Task: estimate the ML-r2SCAN+rVV10 result for amorphous Sb33Ge11Se56 (remark: a learned potential made the glass).
Answer: energy of formation from the elements -0.2 eV/atom

Q: What does ML-r2SCAN+rVV10 give for amorphous palladium-germanium-tellurium-sulfur (10 at.% Pd, 6 at.% Ge, 70 at.% Te and 14 at.% S) (remark: a learned potential made the glass)?
A: The energy of formation from the elements is 0.0 eV/atom.

Q: What does ML-r2SCAN+rVV10 give for amorphous germanium-tellurium-sulfur (29 at.% Ge, 28 at.% Te and 43 at.% S) (remark: a learned potential made the glass)?
A: The energy of formation from the elements is -0.2 eV/atom.

Task: estimate the ML-r2SCAN+rVV10 result for a-In21.8Sn15.2O63 (remark: a learned potential made the glass).
Answer: energy of formation from the elements -1.8 eV/atom

Task: estimate the ML-r2SCAN+rVV10 result for amorphous zinc-phosphorus-tellurium (37 at.% Zn, 27 at.% P and 36 at.% Te) (remark: a learned potential made the glass).
Answer: energy of formation from the elements -0.3 eV/atom

Q: What does ML-r2SCAN+rVV10 give for a-Si20.9B12.7K3.7O62.7 (remark: a learned potential made the glass)?
A: The energy of formation from the elements is -2.8 eV/atom.

Task: estimate the ML-r2SCAN+rVV10 result for a-La18.1Ge6.4Hf6Ta5O64.5 (remark: a learned potential made the glass).
Answer: energy of formation from the elements -3.3 eV/atom

Q: What does ML-r2SCAN+rVV10 give for a-Al17Ti10.1Si9O63.8 (remark: a learned potential made the glass)?
A: The energy of formation from the elements is -3.1 eV/atom.

Q: What does ML-r2SCAN+rVV10 give for a-Mg22.2In11.3W6.9O59.7 (remark: a learned potential made the glass)?
A: The energy of formation from the elements is -2.4 eV/atom.

Q: What does ML-r2SCAN+rVV10 give for a-Bi12.6Te11.2Ti8.3Al4O63.9 (remark: a learned potential made the glass)?
A: The energy of formation from the elements is -1.9 eV/atom.

Task: estimate the ML-r2SCAN+rVV10 result for amorphous Si79Zr16Hf5 oxide (remark: a learned potential made the glass).
Answer: energy of formation from the elements -3.1 eV/atom

Q: What does ML-r2SCAN+rVV10 give for a-W21.1Al6.3O72.6 (remark: a learned potential made the glass)?
A: The energy of formation from the elements is -2.4 eV/atom.

Task: estimate the ML-DFT-r2SCAN result for amorphous cobalt-aluminum alloy (61 at.% Co and 39 at.% Al) (remark: a learned potential made the glass).
Answer: energy of formation from the elements -0.2 eV/atom

Q: What does ML-r2SCAN+rVV10 give for a-Ga20.6Al9.6W4.8Sn1.8O63.2 (remark: a learned potential made the glass)?
A: The energy of formation from the elements is -2.3 eV/atom.

Q: What does ML-r2SCAN+rVV10 give for amorphous Hf83Ge17 oxide (remark: a learned potential made the glass)?
A: The energy of formation from the elements is -3.4 eV/atom.

Q: What does ML-r2SCAN+rVV10 give for a-W20.7P4.9O74.4 (remark: a learned potential made the glass)?
A: The energy of formation from the elements is -2.2 eV/atom.

Task: estimate the ML-DFT-r2SCAN result for amorphous lanthanum-copper alloy (57 at.% La and 43 at.% Cu) (remark: a learned potential made the glass).
Answer: energy of formation from the elements -0.1 eV/atom

Task: estimate the ML-r2SCAN+rVV10 result for a-Y19.4Hf13.8Al4.1O62.8 (remark: a learned potential made the glass).
Answer: energy of formation from the elements -3.8 eV/atom

Task: estimate the ML-r2SCAN+rVV10 result for a-Zr21.8Al18.6O35.8N23.8 (remark: a learned potential made the glass).
Answer: energy of formation from the elements -2.6 eV/atom

Task: estimate the ML-r2SCAN+rVV10 result for amorphous germanium-antimony-tellurium-selenium (59 at.% Ge, 16 at.% Sb, 12 at.% Te and 13 at.% Se) (remark: a learned potential made the glass).
Answer: energy of formation from the elements 0.1 eV/atom

Q: What does ML-r2SCAN+rVV10 give for amorphous Sb26Ag55Te19 (remark: a learned potential made the glass)?
A: The energy of formation from the elements is 0.1 eV/atom.

Q: What does ML-r2SCAN+rVV10 give for amorphous germanium-selenium-sulfur (35 at.% Ge, 47 at.% Se and 18 at.% S) (remark: a learned potential made the glass)?
A: The energy of formation from the elements is -0.2 eV/atom.

Task: estimate the ML-r2SCAN+rVV10 result for a-Al19.7Si10.7B10.7O43N15.9 (remark: a learned potential made the glass).
Answer: energy of formation from the elements -2.4 eV/atom

Q: What does ML-r2SCAN+rVV10 give for amorphous Bi22Se39Te39 (remark: a learned potential made the glass)?
A: The energy of formation from the elements is -0.1 eV/atom.

Q: What does ML-r2SCAN+rVV10 give for amorphous indium-arsenic-selenium (5 at.% In, 19 at.% As and 76 at.% Se) (remark: a learned potential made the glass)?
A: The energy of formation from the elements is 0.0 eV/atom.

Q: What does ML-r2SCAN+rVV10 give for amorphous Ge15Sb3B60Te22 (remark: a learned potential made the glass)?
A: The energy of formation from the elements is 0.1 eV/atom.

Task: estimate the ML-r2SCAN+rVV10 result for amorphous Al55Si23B22 oxynitride with 50% N (remark: a learned potential made the glass).
Answer: energy of formation from the elements -2.0 eV/atom

Q: What does ML-r2SCAN+rVV10 give for a-Bi20.7Al10.6Ga11O46.2N11.5 (remark: a learned potential made the glass)?
A: The energy of formation from the elements is -1.7 eV/atom.

Q: What does ML-r2SCAN+rVV10 give for amorphous Si51P27Sr22 oxide (remark: a learned potential made the glass)?
A: The energy of formation from the elements is -2.9 eV/atom.

Task: estimate the ML-r2SCAN+rVV10 result for amorphous gallium-germanium-tellurium-sulfur (19 at.% Ga, 20 at.% Ge, 37 at.% Te and 24 at.% S) (remark: a learned potential made the glass).
Answer: energy of formation from the elements -0.3 eV/atom

Q: What does ML-r2SCAN+rVV10 give for a-Hf14.8Y12.2Si9O60.1N3.8 (remark: a learned potential made the glass)?
A: The energy of formation from the elements is -3.5 eV/atom.

Q: What does ML-r2SCAN+rVV10 give for amorphous silicon-nitrogen-oxygen-hydrogen (30 at.% Si, 37 at.% N, 6 at.% O and 27 at.% H, ρ = 2.539 g/cm³) (remark: a learned potential made the glass)?
A: The energy of formation from the elements is -0.9 eV/atom.